Estimates, from a fitted model

Columns: ML-estimated elastic constant C12 [GPa]; ML-estimated volume per atom [Å³/atom]
NbAg4GaTe4S2, 22.6 27.0
Ca0.6Yb0.4, 15.0 42.6
Ru0.33Pt0.67, 219 14.54
PdK2Br6, 13.3 30.1
WNa3OF7, 23.3 13.18
NiP2O6, 62 11.40
K6HS3Br18Cl, 11.5 30.4
Ti3ZnF14, 24.9 13.20
Cr5GeTe2, 43.3 16.68
Cd0.2Ca4.8P3O12F (P6_3/m), 47.7 12.45
Mn2N, 68 10.34
ordered Cs0.5Li0.5Cl, 11.6 28.1
Sr0.99Yb0.01, 11.4 56.5
Ti3Al0.92Ga0.08, 88 16.79
Pt0.86Ru0.14, 239 14.90
Zr0.97Ti0.03N0.94 (Fm-3m), 105 12.03
Co2BaSe2, 17.3 20.7
BaKF3, 22.8 20.4
Ta0.81V0.19, 146 17.35
CaNaF3, 28.8 13.81
In0.9Ge0.1, 37.5 25.3
Hf2Nb3Ni, 116 18.20
Nb0.78Mo0.22, 140 17.34
Fe1.79Ni0.21, 128 11.92
HfMn1.8Cr0.2, 43.1 14.86
AgCs2TbBr6, 14.8 35.3
Fe2.925Ca0.081Mg0.069Al1.9Sc0.08Si2.92O12, 112 9.60
TmZn0.97Mg0.03, 54 21.7
Nd0.6Ce0.4, 20.7 34.3
F (Fm-3m), 3.54 15.24
Ce0.2La0.8SbTe, 45.5 30.7
EuI3 (R-3), 7.3 41.1